# Surrogate-model predictions for materials that may not exist

[ML-r2SCAN+rVV10] H24C21SeO6 in P2_1/c: electron density-of-states effective mass = 10.3 mₑ